Surrogate-model predictions

* MoC(10-10) [P-6m2]/Sc2C(0001) [P-3m1] interface: ML-predicted r2SCAN+rVV10 W_sep 4.9 J m-2
* TaB(010) [Cmcm]/ScVO4(100) [I41/amd] interface: ML-predicted r2SCAN+rVV10 (remark: this method failed a lab check: work of separation) W_sep 2.8 J m-2
* Al(100) [Fm-3m]/TiTc(100) [Pm-3m] interface: ML-predicted r2SCAN+rVV10 W_sep 4.9 J m-2
* YSi2(11-20) [P6/mmm]/BaCu2S2(100) [Pnma] interface: ML-predicted r2SCAN+rVV10 (remark: this method failed a lab check: work of separation) W_sep 1.9 J m-2